Learned estimates of DFT results for possibly hypothetical materials.

ML-r²SCAN run on In₂Zn₂Ca₂Ba₃O₁₀ [No. 13] finished: effective mass of electrons = 0.38 mₑ